CdSnP₂(110) with a SrS₂(112) overlayer
functional: ML-r2SCAN+rVV10
remark: this method failed a lab check
work of separation (WoS): 0.92 J/m2

monolayer PdSe2 on Cu(111)
functional: ML-r2SCAN+rVV10
unrelaxed W_sep: 1.87 J/m2

monoclinic Cd₂SiMoN₄ [C2/m]
functional: ML-r2SCAN
r2SCAN electronic dielectric constant: 11.7

Cd3Mg8SnTe12 [P1]
functional: ML-HSEsol
estimated energy band gap: 1.71 eV

Fm-3m KH(100) on P63/mmc MoS2(0001)
functional: ML-r2SCAN+rVV10 with HSE06 band edges
hole barrier from KH into MoS₂: 0.49 eV

In2SbTe2 [Pm], temperature: 300
functional: ML-r2SCAN+rVV10
directionally averaged lattice thermal conductivity κl at room temperature for a monoisotopic composition (Peierls–Boltzmann equation, r2SCAN): 2.12 W/(m K)

Fm-3m Th(110) on C2/m BiSe2(100)
functional: ML-r2SCAN+rVV10 with HSE06 band edges
remark: this method failed a lab check
n-SBH: 0.32 eV

Ca3Ge2P4 [P21/c], Se on P's site, in the growth that favours it most
functional: ML-r2SCAN with HSE06 band edges
remark: further charges may be stable
formation energy for EF in the middle of the band gap: 0.71 eV

Mo2Si2N5 [P63/mmc], (10-11) surface
functional: an ML model of the study of adsorption in HSE06 (starting from r2SCAN's structures)
H adsorption energy (HSE06): -1.27 eV

a-SiO₂/a-HfO₂ heterostructure with a ternary oxide interlayer of 50 cation% Sm and 50 cation% Sr
functional: ML-r2SCAN
remark: a learned potential made the glass; this method failed a lab check; the HfO2 is largely crystalline
threshold voltage shift ΔVth: -0.892 V

β-Co(100)/NaBiO₃(0001) stack
functional: ML-r2SCAN+rVV10 with HSE06 band edges
remark: this method failed a lab check
n-SBH: -0.66 eV

monoclinic Fe₄Ag₂S₇ [P2₁]
functional: ML-r2SCAN
remark: without LO-TO splitting
highest-frequency Γ mode without LO–TO splitting: 397 cm^-1

ScTaAg6Te3Se [C2/m]
functional: ML-r2SCAN+rVV10
formation energy per atom: -0.29 eV atom⁻¹

R3m InSe(0001) on I4/mmm BaO2(110), fit 2
functional: ML-r2SCAN+rVV10 with HSE06 band edges
hole barrier from InSe into BaO₂: -0.24 eV

CaCS3 [P-1], (10-1) surface, from the bulk band edges
functional: ML-HSE06
ionization energy: 6.30 eV

amorphous C34H54Si12 at 1.998 g/cm³
functional: ML-r2SCAN+rVV10
remark: a learned potential made the glass
energy of formation from the elements: -0.05 eV atom⁻¹

hexagonal MnCs₂H₉ [P6̄2m]
functional: ML-HSE06
estimated energy band gap: 5.31 eV

orthorhombic AlLiSiS₄ [C222₁]
functional: ML-r2SCAN and r2SCAN+rVV10
static εr: 6.40

Ta₃Sn in contact with c-BN(001)
functional: ML-r2SCAN with HSE06 band edges
remark: this method failed a lab check
n-SBH: 3.33 eV

tetragonal Am₄PuO₁₀(101) surface [I4/mmm]
functional: ML-r2SCAN
E_surf: 1.03 J/m2

amorphous Si41Mg32Nb18Al9 oxynitride with 8% N
functional: ML-r2SCAN
remark: a learned potential made the glass
ε(0): 9.1

In(101)/fluorite-type PbF₂(110) stack
functional: ML-r2SCAN+rVV10 with HSE06 band edges
n-SBH: 1.96 eV

rhombohedral PbCaO₃ [R3̄], Oᵢ
functional: ML-HSE06
remark: further charges may be stable
charge-state transition level (+1/0) referenced to the VBM: 1.27 eV

Cs2Mg3H8 [Cmce]
functional: ML-r2SCAN
estimated energy band gap: 3.66 eV